Formula, Space group, Case, Theory, Remark, Charge-state transition level (0/-1) referenced to the VBM [eV]
Ga2SiGeS7, P-1, point defect Vac_S, ML-HSE06 hybrid DFT, further charges may be stable, 2.41